Approximate values from a learned model for known or invented materials.

[ML-r2SCAN+U and HSE06] monoclinic NaVWO₆ in Cc: elastic constant C13 = 37 GPa
[ML-r2SCAN+rVV10] La6IrBa5 in C2/m: elastic constant C13 = 6 GPa
[ML-DFT-r2SCAN] orthorhombic Ba₃Nd₂Mg in Cmmm: elastic constant C13 = 10 GPa
[ML-DFT-r2SCAN] hexagonal Ca₃PdMg₃Si₂ in P-62m: elastic constant C13 = 40 GPa
[ML-DFT-r2SCAN] tetragonal Mn₃Pd₁₂Ge in P4/mmm: elastic constant C13 = 149 GPa
[ML-r2SCAN+rVV10] LaSc3As4 in Cmmm: elastic constant C13 = 57 GPa
[ML-DFT-r2SCAN] tetragonal Hf₄MnRh₃ in P4/mmm: elastic constant C13 = 143 GPa
[ML-r2SCAN+U] monoclinic Ba₂CaAgMn₂F₁₄ in C2/c: elastic constant C13 = 39 GPa